Surrogate-model predictions

compound; case; functional; remark; 0/-1 level, VBM-referenced [eV]
wurtzite GaN; first-neighbour pair formed by the Ga vacancy and the Na_i defect; surrogate HSE06; shallow levels aren't counted; 1.07